{"compound": "SrSe2 (112)", "space_group": "I4/mcm, no. 140", "system": "from the bulk band edges", "method": "ML-r²SCAN", "ionization energy [eV]": 3.94}
{"compound": "B2Hg3Ga2S2Cl6 (-112)", "space_group": "P-1, no. 2", "method": "ML-r²SCAN", "surface energy [J/m²]": 0.07}